Surrogate-model predictions for possibly hypothetical materials:

[an ML model of a dielectric-dependent hybrid + SOC] β-Al0.75In0.5Ga0.75O3/β-Al1.25In0.5Ga0.25O3 on β-Al0.5In0.25Ga1.25O3(−201) (remark: this method failed a lab check): electron barrier from the first layer into the second = 0.42 eV
[ML-r2SCAN with HSE06's shift] amorphous Hf58Fe42 oxide (remark: a learned potential made the glass; this method failed a lab check): estimated Tauc gap = 4.22 eV
[ML-r2SCAN meta-GGA] melt-quenched amorphous Cu0.69Mo0.31 (remark: a learned potential made the glass; the modulus is about 15% above a fully relaxed glass's): Young's modulus = 114 GPa
[ML-r2SCAN meta-GGA] a-HfO2 covered by Au3Ga (remark: a learned potential made the glass): unrelaxed work of separation = 1.01 J/m²
[ML-DFT (PBEsol)] HfIn2Bi (P4/mmm, tetragonal): shear modulus = 14.9 GPa
[ML-r2SCAN meta-GGA] Sr8Ca5Pt3Au2 (Amm2, orthorhombic): plasma frequency = 2.11 eV
[ML-r2SCAN+rVV10 with HSE06 band edges] monolayer BiOBr on As(0001) (remark: this method failed a lab check): electron barrier = -0.14 eV
[ML-r2SCAN+rVV10] V2C(110) (ζ-Fe2N type) with a Zn(0001) overlayer (remark: this method failed a lab check): work of separation = 3.11 J/m²
[ML-r2SCAN+rVV10] graphite contact to single-layer BiOI: unrelaxed work of separation = 0.26 J/m²
[ML-r2SCAN meta-GGA] MoOS (P6_3mc, hexagonal): formation energy = -1.44 eV per atom
[ML-r2SCAN with HSE06 band edges] Ag4SiP8 (I4_1/a, tetragonal), C-on-P substitution (remark: further charges may be stable): transition level above valence band (0/-1) = 0.17 eV
[ML-r2SCAN meta-GGA] amorphous Si45Li41Y14 oxide (remark: a learned potential made the glass): static dielectric constant = 7.8